amorphous In0.51Ga0.37Ti0.12O1.56 by ML-r2SCAN+rVV10 (remark: a learned potential made the glass) => Young modulus 111 GPa
InSe2H(010) slab (space group Pna2_1) by ML-BEEF-vdW, on RPBE's structures => energy of adsorption Ead of oxygen at the BEEF-vdW level 1.66 eV
amorphous Nb32Sb22Se46 by ML-r²SCAN (remark: a learned potential made the glass) => static dielectric constant ε0 21.4
thallium hexafluorophosphate (TlPF6) (space group C2/c) by ML-r²SCAN => hole mass 3.8 m_0
platinum(111) deposited on molybdenum monoboride (112) by ML-r2SCAN+rVV10 (remark: this method failed a lab check) => work of interfacial separation per unit area 4.41 J/m^2
Mn4Er5C6 (space group C2/m) by ML-r²SCAN => free-carrier plasma frequency 1.58 eV
antimony(0001) deposited on strontium hafnate (001) by ML-r2SCAN+rVV10 with HSE06 band edges => n-type Schottky barrier height 2.59 eV
Ge5OSe4(001) slab (space group P2_1/m), from the bulk band edges by ML-r²SCAN => valence band maximum below the vacuum level 4.81 eV
amorphous Ba43Si38Sr19 oxynitride with 17% N by ML-r2SCAN+rVV10 (remark: a learned potential made the glass) => formation energy -2.84 eV per atom
NbCo2O3 (space group P-31m) by ML-r²SCAN => predicted bandgap 0.00 eV
amorphous SiO2/HfO2 with an oxide layer of 50% Sn and 50% Te by ML-r²SCAN (remark: a learned potential made the glass; this method failed a lab check; the HfO2 is largely crystalline) => Vt shift -0.415 V
InBa2SbS5(001) slab (space group Pnma) by ML-r2SCAN+rVV10 => surface energy per unit area 0.50 J/m^2